compound & functional & remark & unrelaxed work of separation [J/m²] \\
\hline
PbTa on amorphous Al2O3 with 4.5 O/nm² between them & ML-DFT-r2SCAN & a learned potential made the glass & 1.58 \\
SiTi on amorphous Al2O3 & ML-DFT-r2SCAN & a learned potential made the glass & 1.68 \\
crystalline Ni$_3$Sr–a-HfSiO$_4$ interface, with 4.5 O/nm² at the interface & ML-DFT-r2SCAN & a learned potential made the glass & 2.04 \\
ZrRh–a-Al$_2$O$_3$ interface, with 2 O/nm² at the interface & ML-DFT-r2SCAN & a learned potential made the glass & 3.12 \\
crystalline Zr3TiN4 on amorphous Al2O3 & ML-DFT-r2SCAN & a learned potential made the glass & 1.63 \\
crystalline Ta3HfN4 on amorphous HfO2 & ML-DFT-r2SCAN & a learned potential made the glass & 1.23 \\
Au3Nb on amorphous SiO2 & ML-DFT-r2SCAN & a learned potential made the glass & 0.07 \\
largely disordered LuIr on amorphous Al2O3 with 7 O/nm² between them & ML-DFT-r2SCAN & a learned potential made the glass & 3.68 \\
crystalline Ti$_3$Mo–a-Al$_2$O$_3$ interface, with 7 O/nm² at the interface & ML-DFT-r2SCAN & a learned potential made the glass & 2.25 \\
crystalline MoZrN2 on amorphous HfSiO4 with 4.5 O/nm² between them & ML-DFT-r2SCAN & a learned potential made the glass & 3.24 \\
crystalline Al$_3$Tc–a-ZrO$_2$ interface, with 7 O/nm² at the interface & ML-DFT-r2SCAN & a learned potential made the glass & 3.02 \\
Zr$_3$Hf–a-HfSiO$_4$ interface & ML-DFT-r2SCAN & a learned potential made the glass & 2.91 \\
crystalline WNiC$_2$–a-ZrO$_2$ interface, with 7 O/nm² at the interface & ML-DFT-r2SCAN & a learned potential made the glass & 2.70 \\
MnSi3 on amorphous ZrO2 with 7 O/nm² between them & ML-DFT-r2SCAN & a learned potential made the glass & 2.95 \\
Ag$_3$Al–a-HfO$_2$ interface, with 4.5 O/nm² at the interface & ML-DFT-r2SCAN & a learned potential made the glass & 3.83 \\
IrPd–a-Al$_2$O$_3$ interface & ML-DFT-r2SCAN & a learned potential made the glass & 1.06 \\